Values estimated by a neural network for real and hypothetical materials (not calculations).

| Formula | Symmetry | Functional | Bare plasma frequency ω$_{pl}$ [eV] |
|---|---|---|---|
| InTiRh$_{2}$ | I4/mmm, no. 139 | ML-r2SCAN | 4.2 |